Output of a DFT surrogate.

When tetragonal Ni₂MnGe₃(PO₄)₆ (P4/nmm) is calculated with ML-r2SCANh, the net moment is 0.038 μB/atom.

We ran ML-r²SCAN on cubic CaMgNi₂H₆ (Fm3̄m) and found that its magnetisation is 0.021 T.

When cubic Co₅MnS₈ (F4̄3m) (for T = 300 K) is calculated with ML-r²SCAN, the heat capacity weighted anharmonic linewidth percent of frequency is 0.42.

When monoclinic Nb₅Y (C2/m) is calculated with ML-r²SCAN, the elastic constant (C12) is 108 GPa.